ML-DFT-r2SCAN gives the (20-21) surface plane of Sr3CaO4 in P6mm a surface energy of 0.9 J/m2.

ML-DFT-r2SCAN predicts that non-crystalline SrO-SiO2-Sc2O3 (36.7 mol% SiO2 and 2 mol% Sc2O3, balance SrO) (remark: a learned potential made the glass) has a predicted gap with tail states of 4.0 eV.

ML-r²SCAN+rVV10 with HSE06 band edges predicts that TiSe(10-10) [P6_3/mmc] on top of BiPO4(10-10) [P3_121] (remark: this method failed a lab check) has an electron barrier of 1.4 eV.

ML-DFT-r2SCAN gives Be13Ca in Fm-3c a resistivity at 300 K of 15 μΩ cm.

ML-r²SCAN+rVV10 predicts that 1L-GaSe supported on Ti3C2Cl2 has a unrelaxed work of separation of 0.2 J/m².

ML-r²SCAN+rVV10 gives non-crystalline Bi2O3-Ta2O5-HfO2-Nb2O5 (29.1 mol% HfO2, 26.5 mol% Ta2O5 and 14.5 mol% Nb2O5, balance Bi2O3) (remark: a learned potential made the glass) a Young's modulus of 77 GPa.

ML-r²SCAN+rVV10 gives F-43m GaP(100) on Pnma BaBr2(101) (remark: this method failed a lab check) a work of separation of 0.5 J/m².

ML-r²SCAN+rVV10 with HSE06 band edges predicts that a Cu3Au(111)/baddeleyite-structured ZrO2(−111) stack has an electron barrier of 1.6 eV.